K7SbSc8Se18(001) surface in C2/m, no. 12
functional: ML-r²SCAN+rVV10
surface energy: 0.4 J/m2

RhTaZr2(001) surface in Cmcm, no. 63
functional: ML-r2SCAN meta-GGA
surface energy: 2.0 J/m2

calcium indium sulfide (CaIn2S4) in Imma, no. 74, (121) surface
functional: ML-r2SCAN meta-GGA
surface energy: 0.5 J/m2

B2Mn4Si(001) surface in C2/m, no. 12
functional: ML-GGA-PBEsol
surface energy: 2.8 J/m2

PSc3Se2(001) surface in Immm, no. 71
functional: ML-r2SCAN meta-GGA
surface energy: 0.7 J/m2

VTe3I in P21, (10-1) surface
functional: ML-r²SCAN+rVV10
surface energy: 0.2 J/m2

Ac5Cr3Si4Ta2(01-12) surface in P3m1, no. 156
functional: ML-r2SCAN meta-GGA
surface energy: 1.1 J/m2

CaCu3FGd12O23(10-1) surface in P1, no. 1
functional: ML-r2SCAN meta-GGA
surface energy: 1.0 J/m2

Cd2Na2Sr(001) surface in I4/mmm, no. 139
functional: ML-r2SCAN meta-GGA
surface energy: 0.3 J/m2

InPdSr(100) surface in Pnma, no. 62
functional: ML-r2SCAN meta-GGA
surface energy: 0.8 J/m2

CsCuSe4Sm2(130) surface in Cmcm, no. 63
functional: ML-r2SCAN meta-GGA
surface energy: 0.4 J/m2

GdKSiTe4(10-2) surface in P2_1, no. 4
functional: ML-r2SCAN meta-GGA
surface energy: 0.2 J/m2

ordered Sr0.75Ca0.25F2(010) surface in Pmc2_1, no. 26
functional: ML-r2SCAN meta-GGA
surface energy: 0.6 J/m2

SbSe3Si(0001) surface in P-31m, no. 162
functional: ML-r²SCAN+rVV10
surface energy: 0.1 J/m2

Cr17O21N3 in Cm, (010) surface
functional: ML-r²SCAN+rVV10
surface energy: 2.2 J/m2

Ca2ScY(110) surface in P4mm, no. 99
functional: ML-r2SCAN meta-GGA
surface energy: 0.7 J/m2